ML estimates for possibly hypothetical materials.

We ran ML-DFT (r2SCAN) on B and Si on each other's sites in PdBSi (P21/m) (charge: 0) and found that its formation energy of a close antisite pair is 1.41 eV.
We ran ML-DFT (r2SCAN) on Pd/Rh site exchange in Pd$_3$Rh (No. 62) (charge: 0) and found that its formation energy of a close antisite pair is 0.04 eV.
We ran ML-DFT (r2SCAN) on Sn/Zr site exchange in SnZrAu$_2$ (No. 99) (charge: 0) and found that its formation energy of a close antisite pair is 1.47 eV.
We ran ML-DFT (r2SCAN) on Cs/Ba site exchange in CsBaP (No. 129) (charge: 0) and found that its formation energy of a close antisite pair is 0.69 eV.
We ran ML-DFT (r2SCAN) on Ba/Ga site exchange in Ba$_3$GaB$_9$O$_{18}$ (No. 176) (charge: 0) and found that its formation energy of a close antisite pair is 4.83 eV.
We ran ML-r²SCAN+rVV10 on Cr/Sn site exchange in Na$_2$Cr$_2$SnS$_6$ (No. 12) (charge: 0) and found that its formation energy of a close antisite pair is 0.49 eV.
When Bi/Rh site exchange in Li$_3$NiBi$_2$Rh (No. 35) (charge: 0) is calculated with ML-DFT (r2SCAN), the formation energy of a close antisite pair is 1.78 eV.
When In/Ag site exchange in LuAgIn$_2$ (No. 63) (charge: 0) is calculated with ML-DFT (r2SCAN), the formation energy of a close antisite pair is 0.45 eV.
When Li and V on each other's sites in Li3VTe4 (P-43m) (charge: 0) is calculated with ML-r²SCAN+rVV10, the formation energy of a close antisite pair is 1.74 eV.
When Ge/Si site exchange in Fe$_2$GeSi (No. 11) (charge: 0) is calculated with ML-DFT (r2SCAN), the formation energy of a close antisite pair is 0.03 eV.
We ran ML-DFT (r2SCAN) on Hf/Al site exchange in AlHfTaO$_6$ (No. 14) (charge: 0) and found that its formation energy of a close antisite pair is 1.10 eV.
When Ti/Ga site exchange in GaCr$_2$Ti$_2$S$_8$ (No. 44) (charge: 0) is calculated with ML-DFT (r2SCAN), the formation energy of a close antisite pair is 0.61 eV.
When Ba/Y site exchange in Ba$_2$YGa$_2$ (No. 127) (charge: 0) is calculated with ML-DFT (r2SCAN), the formation energy of a close antisite pair is 0.41 eV.
We ran ML-DFT (r2SCAN) on Pt/H site exchange in Rb$_4$Mg$_2$H$_{18}$Pt$_2$Rh (No. 8) (charge: 0) and found that its formation energy of a close antisite pair is 1.33 eV.
When N/O site exchange in Hf$_2$ON$_2$ (No. 1) (charge: 0) is calculated with ML-DFT (r2SCAN), the formation energy of a close antisite pair is -0.11 eV.
We ran ML-r²SCAN+rVV10 on B and Sr on each other's sites in Sr2B2O2Te3 (C2/m) (charge: 0) and found that its formation energy of a close antisite pair is 5.16 eV.
We ran ML-DFT (r2SCAN) on Au and Te on each other's sites in AuIn2Te4 (P3m1) (charge: 0) and found that its formation energy of a close antisite pair is 1.03 eV.
When Be/Cs site exchange in CsBePaS$_4$ (No. 11) (charge: 0) is calculated with ML-r²SCAN+rVV10, the formation energy of a close antisite pair is 3.55 eV.
When Ca/Mg site exchange in CaMg$_3$(GeO$_3$)$_4$ (No. 155) (charge: 0) is calculated with ML-DFT (r2SCAN), the formation energy of a close antisite pair is 1.68 eV.
When Mg/Al site exchange in LiMgPtAl (No. 129) (charge: 0) is calculated with ML-DFT (r2SCAN), the formation energy of a close antisite pair is 0.46 eV.
When the S–Se antisite pair in Ca3La3TeSeS6 (#214) (charge: 0) is calculated with ML-DFT (r2SCAN), the formation energy of a close antisite pair is -0.20 eV.
When Au/Ga site exchange in MgGa$_{29}$Pd$_3$Au$_6$ (No. 7) (charge: 0) is calculated with ML-DFT (r2SCAN), the formation energy of a close antisite pair is -0.05 eV.
When Re/V site exchange in ReVO$_5$ (No. 15) (charge: 0) is calculated with ML-DFT (r2SCAN), the formation energy of a close antisite pair is 1.26 eV.
We ran ML-DFT (r2SCAN) on Bi and Cu on each other's sites in Bi2CuO4 (P4/ncc) (charge: 0) and found that its formation energy of a close antisite pair is 2.58 eV.
We ran ML-DFT (r2SCAN) on Si and Co on each other's sites in Y2Co2Si (Immm) (charge: 0) and found that its formation energy of a close antisite pair is 1.05 eV.
We ran ML-r²SCAN+U on Ni and Zr on each other's sites in La2NiZrS6 (P21/c) (charge: 0) and found that its formation energy of a close antisite pair is 0.95 eV.
When Li and As on each other's sites in LiYAs2O7 (C2) (charge: 0) is calculated with ML-DFT (r2SCAN), the formation energy of a close antisite pair is 3.83 eV.
When Cu/Ge site exchange in Zr$_5$CuGe$_3$ (No. 193) (charge: 0) is calculated with ML-DFT (r2SCAN), the formation energy of a close antisite pair is 1.11 eV.
When Fe and Al on each other's sites in ErFe2Al (Pmma) (charge: 0) is calculated with ML-DFT (r2SCAN), the formation energy of a close antisite pair is 0.97 eV.
We ran ML-DFT (r2SCAN) on P and Ga on each other's sites in GaP (P63mc) (charge: 0) and found that its formation energy of a close antisite pair is 3.16 eV.
We ran ML-r²SCAN+rVV10 on Sb/Te site exchange in Sb$_8$Te$_9$ (No. 166) (charge: 0) and found that its formation energy of a close antisite pair is 0.25 eV.
When Ta and O on each other's sites in Ta2V4O9 (R-3c) (charge: 0) is calculated with ML-DFT (r2SCAN), the formation energy of a close antisite pair is 9.24 eV.